* Co6Fe3In2Ni (P-3m1, no. 164), V(Co) (q = 0), Co-rich: ML-DFT (r2SCAN) E_form 0.89 eV
* Al2GaSb3Se12 (C2/m): ML-r2SCAN+rVV10 isotope-pure κph at room temperature, averaged over directions (BTE, r2SCAN) 1.85 W/m·K
* AlSbTeZn (Pmm2, no. 25): ML-DFT (r2SCAN) (remark: without LO-TO splitting) highest phonon wavenumber at q = 0 (without LO–TO splitting) 323 cm^-1
* (111) AgMg4O16Zr5 surface (P1, no. 1): ML-DFT (r2SCAN) E_surf 1.08 J/m2
* Cr8Sc3Sn (C2221, no. 20): ML-DFT (r2SCAN) shear modulus 54 GPa
* monolayer SnSe on Cu3Au(111): ML-r2SCAN+rVV10 Wad (unrelaxed) 1.01 J/m2
* Sr6Mg3V4Co5Pd3 (Pnma): ML-r2SCAN, from the Fermi surface average plasma frequency 1.43 eV
* CdAg2HgSe2Cl2 (P-1): ML-r2SCAN+rVV10 (remark: without LO-TO splitting) highest phonon wavenumber at q = 0 (without LO–TO splitting) 245 cm^-1
* (211) CrHfO6Ti surface (P42nm, no. 102), from the bulk band edges: ML-r2SCAN+U VBM depth below vacuum 6.68 eV
* Be2Ge3As2Te (P-4m2): ML-r2SCAN+rVV10 (remark: without LO-TO splitting) highest phonon wavenumber at q = 0 (without LO–TO splitting) 547 cm^-1
* Hg2O3 (P42/nmc, no. 137): ML-DFT (r2SCAN) E_form -0.09 eV per atom
* Ga2O5Sr2 (Pbam, no. 55), Zr(Sr): ML-DD-RSH-CAM (remark: further charges may be stable) (0/−) CTL above the VBM 5.32 eV
* Mo with I in solid solution (600 K): ML-DFT (r2SCAN) free energy of solute segregation to grain boundaries -1.74 eV
* CrO11Si4 (P1, no. 1): ML-r2SCAN+U E_form -2.69 eV per atom
* MgO3Zn2 (Cc, no. 9): ML-DFT (r2SCAN) ε_inf 3.68
* ordered Cd0.75Zn0.25Te (P-43m, no. 215), F(Te), in the growth that favours it most: ML-r2SCAN+rVV10 with HSE06 band edges (remark: further charges may be stable) energy of defect formation with the Fermi level at the gap centre 1.50 eV
* ordered BeTe0.5S0.5 (I-42d, no. 122), N(S), in the growth that favours it most: ML-r2SCAN with HSE06 band edges (remark: further charges may be stable) energy of defect formation with the Fermi level at the gap centre 1.05 eV
* GaNaPt2Se6 (Cc, no. 9): ML-HSEsol ε(0) 12.5
* BiCrO4I (C2/m): ML-DFT (r2SCAN) effective mass of a hole (m*h) 1.17 mₑ
* (112) BaBi2Pb2 surface (I4/mmm, no. 139): ML-RPBE E_ads of COOH (RPBE) -0.14 eV
* (0001) Cu3Ga4In9Rh2Si6 surface (P-62m, no. 189): ML-DFT (r2SCAN) vacuum work function 4.18 eV
* film of V2H on 4H-SiC(000-1): ML-r2SCAN with HSE06 band edges (remark: this method failed a lab check) electron barrier height 1.11 eV
* CZr (P63/mmc, no. 194): ML-r2SCAN+rVV10 predicted VBM–CBM gap 0.00 eV
* Al6Ca5O14 (Cmc21, no. 36), Fe(Al): ML-hybrid DFT (HSE06) (remark: further charges may be stable) (0/−) CTL above the VBM 4.16 eV